ML-r2SCAN+rVV10 with HSE06 band edges predicts that I4/mmm WSi2(001) on F-43m BAs(110) (remark: this method failed a lab check) has an n-SBH of 1.4 eV.
ML-r2SCAN meta-GGA gives LaZnCuGa in F-43m a bulk modulus K of 76 GPa.
an ML model of a dielectric-dependent hybrid with spin–orbit coupling gives PbZr0.75Ti0.25O3/Ba0.5Sr0.5HfO3 on BaTiO3(001) (remark: this method failed a lab check) a VBO (PbZr$_{0.75}$Ti$_{0.25}$O$_{3}$ − Ba$_{0.5}$Sr$_{0.5}$HfO$_{3}$) of 1.4 eV.
ML-r2SCAN meta-GGA gives a Hf$_{3}$Cr/a-Al$_{2}$O$_{3}$ stack, with 7 interfacial O atoms per nm² (remark: a learned potential made the glass) a work of separation W$_{sep}$ without relaxation of 2.6 J m-2.
ML-r2SCAN+rVV10 gives the (100) surface of C7H6AgF3P4O3S in P21 (from the bulk band edges) an ionization potential (IP) of 5.5 eV.
ML-r2SCAN meta-GGA predicts that BaCa2Al2Cd4TeO12 in P-1 has an isotope-pure κ$_{ph}$ at T = 300 K, averaged over directions (BTE, r2SCAN) of 1.6 W/m·K.
an ML model of a dielectric-dependent hybrid with spin–orbit coupling gives BiInO3/SrZr0.5Ge0.5O3 on LaScO3(001) (remark: this method failed a lab check) a VBO (BiInO$_{3}$ − SrZr$_{0.5}$Ge$_{0.5}$O$_{3}$) of 1.1 eV.
ML-r2SCAN+rVV10 with HSE06 band edges predicts that Ag$_{3}$Sn (100) on AgCd$_{2}$AlS$_{4}$ (100) [Pmn2$_{1}$] (remark: this method failed a lab check) has an n-SBH of 0.9 eV.